Estimates for ideal, clean interfaces

ML-r2SCAN+rVV10 run on tetragonal copper indium diselenide (101) on hexagonal beryllium oxide (10-10) finished: ideal work of separation = 0.26 J m-2
ML-r2SCAN+rVV10 run on P63/mmc TaS2(0001) on I4/mcm Hf2Si(101) finished: ideal work of separation = 2.16 J m-2
ML-r2SCAN+rVV10 run on tetragonal magnesium fluoride (101) on monoclinic CaGa₄O₇(100) finished: ideal work of separation = 1.43 J m-2
ML-r2SCAN+rVV10 run on chalcopyrite magnesium germanium phosphide (001) on tetragonal lanthanum oxyfluoride (001) finished: ideal work of separation = 1.41 J m-2
ML-r2SCAN+rVV10 run on F-43m CdS(110) on Pm-3m TlBr(110) finished: ideal work of separation = 0.63 J m-2
ML-r2SCAN+rVV10 run on P63/mmc ScTe(10-13) on P4/mmm TiAl(001) finished: ideal work of separation = 2.84 J m-2
ML-r2SCAN+rVV10 run on rhombohedral diyttrium carbide (0001) on hexagonal beryllium(0001) finished: ideal work of separation = 2.87 J m-2
ML-r2SCAN+rVV10 run on cubic V₃Sn(110) on orthorhombic dicobalt silicide (100) finished: ideal work of separation = 6.21 J m-2
ML-r2SCAN+rVV10 run on L21 Co₂FeAl(110) on orthorhombic InGaN₂(100) [wurtzite (11-20)] (remark: this method failed a lab check: work of separation) finished: ideal work of separation = 2.11 J m-2
ML-r2SCAN+rVV10 run on P-31m Ta2N(0001) on Pa-3 PdSb2(111) finished: ideal work of separation = 3.4 J m-2
ML-r2SCAN+rVV10 run on tetragonal Ta₅Ge₃(110) on orthorhombic Pd₃S(110) finished: ideal work of separation = 4.32 J m-2
ML-r2SCAN+rVV10 run on rhombohedral Pd₂₀Te₇(01-12) on cubic sodium chloride (100) (remark: this method failed a lab check: work of separation) finished: ideal work of separation = 0.45 J m-2
ML-r2SCAN+rVV10 run on tetragonal barium tungstate (112) on orthorhombic dicalcium stannide (001) finished: ideal work of separation = 1.08 J m-2
ML-r2SCAN+rVV10 run on hexagonal strontium(0001) on monoclinic indium germanate (010) (remark: this method failed a lab check: work of separation) finished: ideal work of separation = 2.93 J m-2
ML-r2SCAN+rVV10 run on hexagonal dysprosium(10-11) on CsCl-type LiTl(100) finished: ideal work of separation = 2.14 J m-2
ML-r2SCAN+rVV10 run on tetragonal Bi₂OS₂(001) on stannite silver zinc tin sulfide (001) finished: ideal work of separation = 0.53 J m-2
ML-r2SCAN+rVV10 run on titanium disilicide (010) [Cmcm] on cubic zirconium dodecaboride (100) finished: ideal work of separation = 3.86 J m-2
ML-r2SCAN+rVV10 run on kagome CoSn(10-10) on trigonal selenium(10-10) (remark: this method failed a lab check: work of separation) finished: ideal work of separation = 1.81 J m-2
ML-r2SCAN+rVV10 run on titanium dioxide (100) [P4₂/mnm] on cubic strontium oxide (100) finished: ideal work of separation = 0.5 J m-2
ML-r2SCAN+rVV10 run on cubic LaZn(110) on tetragonal dimolybdenum boride (211) finished: ideal work of separation = 3.13 J m-2
ML-r2SCAN+rVV10 run on tetragonal Ba₃In₂O₆(001) on cubic cobalt chromite (100) finished: ideal work of separation = 1.57 J m-2
ML-r2SCAN+rVV10 run on orthorhombic SrSn(010) on tetragonal barium titanate (110) (remark: this method failed a lab check: work of separation) finished: ideal work of separation = 0.88 J m-2
ML-r2SCAN+rVV10 run on barium(110) on α-MoB-structured tungsten monoboride (112) (remark: this method has passed no lab check, and failed one on pairs that react) finished: ideal work of separation = 2.09 J m-2
ML-r2SCAN+rVV10 run on WC-type zirconium monotelluride (10-10) on cubic TiW(111) [bcc (111)] finished: ideal work of separation = 1.9 J m-2
ML-r2SCAN+rVV10 run on orthorhombic zirconium digermanide (010) on cubic cadmium sulfide (110) (remark: this method failed a lab check: work of separation) finished: ideal work of separation = 1.25 J m-2
ML-r2SCAN+rVV10 run on cubic Nb₃Pt(110) on antifluorite potassium telluride (111) (remark: this method failed a lab check: work of separation) finished: ideal work of separation = 0.97 J m-2
ML-r2SCAN+rVV10 run on orthorhombic ditungsten carbide (010) on Chevrel-phase Mo₃Te₄(10-11) finished: ideal work of separation = 2.36 J m-2
ML-r2SCAN+rVV10 run on orthorhombic disilicon dinitride oxide (110) on rhombohedral gallium fluoride (01-12) finished: ideal work of separation = 1.73 J m-2
ML-r2SCAN+rVV10 run on cubic TiRu(100) on cubic cobalt disilicide (110) finished: ideal work of separation = 4.53 J m-2
ML-r2SCAN+rVV10 run on α-MoB(001) on cubic cesium hydride (110) (remark: this method failed a lab check: work of separation) finished: ideal work of separation = 0.85 J m-2
ML-r2SCAN+rVV10 run on tetragonal pentaniobium trisilicide (100) on cubic magnesium ditelluride (100) (remark: this method failed a lab check: work of separation) finished: ideal work of separation = 2.03 J m-2
ML-r2SCAN+rVV10 run on cubic vanadium nitride (100) on marcasite-type copper diselenide (010) finished: ideal work of separation = 1.01 J m-2